In place of calculations or measurements, all entries below give a machine-learned model's estimate of what the named method would yield. Some random noise has been added.

The ML-estimated r2SCAN prediction for the best-site segregation energy (interface minus semiconductor interior) of an extra Fe atom between lattice sites at the interface that Ge(111) forms with Gd5Si3 (relaxed from COD 1533596) (remark: an idealized interface) is -3.5 eV.
The ML-estimated r2SCAN number for the minimum segregation energy (interface minus semiconductor interior, at the most favourable site) of one Ag atom in an interstitial position at the SiGe(001) face beneath a layer of La5Si3 (relaxed from COD 1531377) (remark: an idealized interface) is about -2.91 eV.
Here the relaxed interfacial work of separation for a layer of CoAl(110) on a substrate of Hf-ended HfB2(0001) (aluminium diboride structure) with a sheet density of 7.1e14 H atoms per cm² sandwiched between them (remark: this method has passed no lab check, and failed one on pairs that react) is given by ML-estimated r2SCAN+rVV10 as 3.14 J/m2.
The relaxed adhesion energy (work per area to split the interface, minimized over which surface keeps the impurity) obtained with ML-estimated r2SCAN for the Ag(111)/MoB(112) (α-MoB structure) stack with an amount of S equivalent to 0.88 ML between the layers (remark: not checked against measurements) is 0.6 J/m2.
ML-estimated r2SCAN+rVV10 predicts the relaxed film-substrate work of separation for W(110) on LaAlO3(10-14) (rhombohedral perovskite structure) with 0.50 ML of B trapped beneath the film (remark: this method failed a lab check: a work of adhesion's change between two substrates) to be 2.0 J/m².
The predicted segregation energy (dopant energy at the best interface site minus that inside the semiconductor) for Ga substituting for Si at the interface of YH2 (relaxed from COD 9009050) on Si(001) (remark: an idealized interface), using ML-estimated r2SCAN, is about -0.92 eV.
Note on HfO2 (P21/c) containing a single Pd interstitial and one Cr atom in an interstitial position as nearest neighbours: neutral-pair binding energy with ML-estimated HSE06 is 0.6 eV.
The value we adopt for the ML-estimated r2SCAN+rVV10 relaxed work of separation (impurity left on the energetically preferred surface) of an interface holding P at 5.00 monolayer coverage between Tl(0001) and polar orthorhombic hafnia-type HfO2(210) (remark: this method failed a lab check: a work of adhesion's change between two substrates) is about 0.98 J/m².
The ML-estimated r2SCAN value of the segregation energy for Sn at a site normally held by Ge at the Ge(110) face beneath a layer of Zr5Ge3 (remark: an idealized interface) is -0.2 eV.
